These calculated values have been blurred a little, so none is exact.

Approximate r²SCAN | a pair made of an As dopant on a Si site and a Sn dopant on a Si site (AsSi–SnSi) in low quartz (silica) | binding energy (positive if they attract) (As_Si(+1) + Sn_Si(0) → As_Si–Sn_Si(+1)) | -0.20 eV
Applied to a pair made of a C dopant on an O site and a Zr dopant on an Al site (CO–ZrAl) in α-aluminum oxide (remark: C_O–Zr_Al(+4) may not be converged; the host may rearrange around C_O–Zr_Al(+4)), approximate PBE0 gives the binding energy (positive if they attract) (C_O(+3) + Zr_Al(+1) → C_O–Zr_Al(+4)) as about -1.04 eV.
At the approximate PBE0 level, the binding energy (positive if they attract) (Ge_Y(+1) + v_O(+2) → Ge_Y–v_O(+3)) for Ge on Y's site next to a vacancy of O in cubic Y2O3 (Ia-3) is about 0.47 eV.
The value we adopt for the approximate HSE binding energy (positive if they attract) (Fermi level at the conduction band's bottom) of a pair made of a C dopant on a Ga site and a Sn dopant on a Ga site (CGa–SnGa) in alpha-gallium nitride is about 1.75 eV.
For reference, the approximate r²SCAN binding energy (positive if they attract) (C_As(-1) + v_Al(0) → C_As–v_Al(-1)) for a pair made of a C dopant on an As site and the Al vacancy (CAs–VAl) in cubic aluminum arsenide (remark: C_As–v_Al can rearrange into a lower defect; v_Al can rearrange into a lower defect) is 0.02 eV.
Result for a pair made of an Al dopant on a Zr site and a W dopant on a Hf site (AlZr–WHf) in monoclinic HZO (Pc, monoclinic, ordered alloy), approximate HSE level, binding energy (positive if they attract) (Al_Zr(0) + W_Hf(+2) → Al_Zr–W_Hf(+2)): about 0.55 eV.
